{"compound": "In2Te2Se", "space_group": "#109", "method": "ML-r2SCAN+rVV10", "predicted change in band gap per unit volumetric strain [eV]": 1.3}
{"compound": "BiClF2", "space_group": "Cmcm", "method": "ML-r2SCAN+rVV10", "predicted change in band gap per unit volumetric strain [eV]": -0.3}
{"compound": "Ca2MgWN4", "space_group": "#59", "method": "ML-r2SCAN meta-GGA", "predicted change in band gap per unit volumetric strain [eV]": -1.1}
{"compound": "ordered Ga0.5Al0.5Te", "space_group": "#187", "method": "ML-r2SCAN+rVV10", "predicted change in band gap per unit volumetric strain [eV]": 4.6}
{"compound": "Gd2TeO5", "space_group": "#85", "method": "ML-r2SCAN meta-GGA", "predicted change in band gap per unit volumetric strain [eV]": 1.7}
{"compound": "Ba3NbP4O2", "space_group": "P21/c", "method": "ML-r2SCAN+rVV10", "predicted change in band gap per unit volumetric strain [eV]": 0.6}
{"compound": "Ni2Pd3O8", "space_group": "C2/m", "method": "ML-r2SCAN+U", "predicted change in band gap per unit volumetric strain [eV]": -0.7}
{"compound": "Na2Re6S11", "space_group": "#203", "method": "ML-r2SCAN meta-GGA", "predicted change in band gap per unit volumetric strain [eV]": 1.1}
{"compound": "Ca2SbSiO6", "space_group": "#2", "method": "ML-r2SCAN+U", "predicted change in band gap per unit volumetric strain [eV]": 0.4}
{"compound": "CaTe2O6", "space_group": "P312", "method": "ML-r2SCAN meta-GGA", "predicted change in band gap per unit volumetric strain [eV]": -0.7}
{"compound": "palladium(IV) oxide", "space_group": "#141", "method": "ML-r2SCAN meta-GGA", "predicted change in band gap per unit volumetric strain [eV]": -1.0}
{"compound": "SrHf4N6", "space_group": "#63", "method": "ML-r2SCAN meta-GGA", "predicted change in band gap per unit volumetric strain [eV]": 2.8}
{"compound": "Na2Se3O3", "space_group": "#81", "method": "ML-r2SCAN meta-GGA", "predicted change in band gap per unit volumetric strain [eV]": 0.6}
{"compound": "Pb14H14CdO8", "space_group": "#2", "method": "ML-r2SCAN+rVV10", "predicted change in band gap per unit volumetric strain [eV]": 2.6}
{"compound": "Ba12Br5F19", "space_group": "P-62m", "method": "ML-r2SCAN meta-GGA", "predicted change in band gap per unit volumetric strain [eV]": -1.2}
{"compound": "YBi3Se6", "space_group": "#11", "method": "ML-r2SCAN meta-GGA", "predicted change in band gap per unit volumetric strain [eV]": -0.8}